Formula; Space group; Functional; E_onset (direct absorption, α = 1/μm) [eV]
rhombohedral Br1 Mg1 P1 Sr1; R3m, rhombohedral; ML-r2SCAN+rVV10 shifted to the HSE06 gap; 3.00
orthorhombic Ag1 Cu1 Se3 Zr1; Pnma, orthorhombic; ML-r2SCAN shifted to the HSE06 gap; 1.22
Dy2Mo3O12; C2/c; ML-r2SCAN shifted to the HSE06 gap; 4.79
triclinic O14 Te2 Tl2 U3; P-1, triclinic; ML-r2SCAN shifted to the HSE06 gap; 3.87
rhombohedral Ag10 Bi1 O7 Se3 Te7 Y7; R-3m, rhombohedral; ML-r2SCAN+rVV10 shifted to the HSE06 gap; 1.68
hexagonal Mo1 S3 Se1 W1; P-6m2, hexagonal; ML-r2SCAN+rVV10 shifted to the HSE06 gap; 1.92
Na2Zn2O3; P21/c; ML-r2SCAN shifted to the HSE06 gap; 2.73
orthorhombic Ag4 Cs7 H12 Rb1; Cmcm, orthorhombic; ML-r2SCAN+rVV10 shifted to the HSE06 gap; 3.29
CsHfF5; C2/c; ML-r2SCAN shifted to the HSE06 gap; 9.20
triclinic C17H19MnO2; P-1, triclinic; ML-r2SCAN+rVV10 shifted to the HSE06 gap; 4.58
Tl2Fe2YS4; C2/m; ML-r2SCAN shifted to the HSE06 gap; 1.47
orthorhombic Ag1 Na1 Te3 Th1; Cmcm, orthorhombic; ML-r2SCAN+rVV10 shifted to the HSE06 gap; 2.08
tetragonal Br6 K2 Mn1; I-42d, tetragonal; ML-r2SCAN+U+rVV10 shifted to the HSE06 gap; 1.08
orthorhombic C2H6Ca3I6N2O2; Pnnm, orthorhombic; ML-r2SCAN+rVV10 shifted to the HSE06 gap; 4.67
monoclinic Br4 In2 Y1; C2/m, monoclinic; ML-r2SCAN+rVV10 shifted to the HSE06 gap; 1.64
Rb2OsOI5; I4mm; ML-r2SCAN+rVV10 shifted to the HSE06 gap; 1.58